These calculated values have been blurred a little, so none is exact.

In the case of the carbon–vacancy pair moving on the nitrogen sublattice in orthorhombic Si$_2$N$_2$O (Cmc2$_1$, neutral charge state), the migration barrier (along [0 0 1]) from approximate DFT (r2SCAN) is 5.05 eV.
Approximate DFT (r2SCAN) puts the migration barrier (in all three dimensions) for $\mathrm{Mg_{i}}$ diffusion in bixbyite In$_2$O$_3$ (Ia$\bar{3}$, 2+ charge state) at 1.01 eV.
The entry for the Rh Σ27(115) GB with interstitial O at site 1 and Cl substituting for Rh at the expanded site records the approximate DFT (r2SCAN) segregation energy per defect as about -2.2 eV.
With approximate hybrid DFT (HSE06), the binding energy (positive if they attract) (La_Hf(-1) + Mg_Hf(+1) → La_Hf–Mg_Hf(0)) for a defect pair of a magnesium atom occupying a hafnium lattice site and a lanthanum atom occupying a hafnium lattice site in hafnium oxide (HfO$_2$) (Pca2$_1$) (remark: the host may rearrange around Mg_Hf(+1)) is about 1.64 eV.
We consider a defect pair of a tin atom occupying a gallium lattice site and a lithium atom occupying a gallium lattice site in monoclinic Ga$_2$O$_3$, for which the approximate hybrid DFT (HSE06) binding energy (positive if they attract) (Li_Ga(-2) + Sn_Ga(+1) → Li_Ga–Sn_Ga(-1)) is about 0.7 eV.
